Estimated by a model fitted to DFT

We ran estimated r2SCAN+rVV10 on C2/m Nb2Se(001) on C2/c Ta6S(001) and found that its work of separation is 2.8 J/m².

We ran estimated r2SCAN+rVV10 on the cubic Cu(100)/orthorhombic K2Se3(010) interface (remark: this method failed a lab check: work of separation) and found that its work of separation is 1.9 J/m².

When Pm-3m Ni3Si(111) on P63/mmc MoSe2(0001) is calculated with estimated r2SCAN+rVV10 (remark: this method failed a lab check: work of separation), the work of separation is 1.1 J/m².

We ran estimated r2SCAN+rVV10 on Pm-3m Fe4N(100) on R-3 MgPdF6(11-20) (remark: this method failed a lab check: work of separation) and found that its work of separation is 4 J/m².